Predictions of a model fitted to DFT for materials that may not exist.

Ba7YO8 (Fm-3m) was studied in ML-r²SCAN+rVV10, where its incompressibility equals 88 GPa. Within ML-HSE06 hybrid DFT, Y3Bi2Te (P-3m1) is found to have a predicted E_g of 0.00 eV. Within ML-r2SCAN meta-GGA, CaCo5H8 (Pmma) is found to have a formation energy of -0.08 eV/atom. Within ML-HSE06 hybrid DFT, the (11-1) surface of MgHg(SO4)2 (Cc) (from the bulk band edges) is found to have an ionisation energy of 9.16 eV. Within ML-r2SCAN meta-GGA, Gd2SnO5 (Pnma) (temperature: 300) is found to have an isotropic average of the lattice thermal conductivity tensor at 300 K without isotopic disorder (phonon Boltzmann equation, r2SCAN meta-GGA) of 6.3 W m-1 K-1. non-crystalline GaGeSbTeSe (atomic ratio Ga:Ge:Sb:Te:Se = 9:15:18:52:6) was studied in ML-r²SCAN+D3 (remark: a learned potential made the glass), where its formation energy per atom equals -0.06 eV/atom. Cu8GeTe7 (R3m) was studied in ML-r2SCAN meta-GGA, where its incompressibility equals 61 GPa. Within ML-r²SCAN+U, AgMnAs2O7 (P21/c) is found to have a predicted E_g of 1.10 eV. The Zn_Ta + Ta_Zn antisite pair in TaZn2 (Cmcm) (charge: 0) was studied in ML-r2SCAN meta-GGA, where its energy cost of swapping two nearby atoms equals 1.97 eV. Within ML-r2SCAN meta-GGA, Sc3Nb on top of HfO2, interfacial oxygen 7 nm⁻² (remark: a learned potential made the glass; this method failed a lab check) is found to have an effective work function of the metal on the dielectric of 3.33 eV. amorphous Sb17Si27As6S50 was studied in ML-r²SCAN+D3 (remark: a learned potential made the glass), where its formation energy per atom equals -0.40 eV/atom. Within ML-r²SCAN+rVV10, the TaAs(001) [I41md]/GaN(110) [F-43m] interface, lattice match 2 (remark: this method failed a lab check) is found to have a work of separation per unit area of 3.54 J m⁻². Within ML-r²SCAN with hybrid band edges, the InGaSb2/ZrxSi1−xO2 (x = 0.9) interface (remark: a learned potential made the glass; this method failed a lab check) is found to have a conduction band discontinuity (Zr0.9Si0.1O2 relative to InGaSb2) of 2.54 eV. The (102) surface of BaLaCuS3 (Pnma) (from the bulk band edges) was studied in ML-r2SCAN meta-GGA, where its ionisation energy equals 4.51 eV. Within ML-r²SCAN+rVV10 with HSE06 band edges, the interface between V(110) and K-terminated KMgF3(001) (cubic perovskite type) is found to have an n-type Schottky barrier of 3.02 eV. Within ML-r²SCAN+rVV10, HgS4 (P3121) is found to have a shear elastic modulus of 9.7 GPa. Within ML-r²SCAN+rVV10, the (20-1) surface of Sn2SiF8 (C2/m) (from the bulk band edges) is found to have an ionisation energy of 7.29 eV. Within ML-r²SCAN+rVV10, amorphous Si28Se72 (remark: a learned potential made the glass) is found to have a formation energy per atom of -0.33 eV/atom. Within ML-r2SCAN meta-GGA, a dilute Ge dopant in hafnium metal (P6/mmm) is found to have a solution energy E_sol (elemental solute reference) of -0.61 eV. In0.5Al0.5P/In0.25Ga0.75P on Al0.9375Ga0.0625As(001) was studied in ML-HSE06 + SOC (remark: this method failed a lab check), where its valence band step from In0.25Ga0.75P to In0.5Al0.5P equals -0.38 eV. Within ML-r2SCAN meta-GGA, Ag3Al2F9 (R-3c) is found to have a formation energy of -2.69 eV/atom. Within ML-r2SCAN meta-GGA, GeSi15F64 (P-43m) is found to have an electron effective mass m* of 1.05 m_e. Within ML-r2SCAN meta-GGA, W3Pt on top of ZrO2, interfacial oxygen 2 nm⁻² (remark: a learned potential made the glass) is found to have an unrelaxed work of adhesion of 3.35 J m⁻². Within ML-RPBE, the (001) surface of Zn3Pt2 (I4/mmm) is found to have an adsorption energy of atomic sulfur at the GGA-RPBE level of -0.59 eV.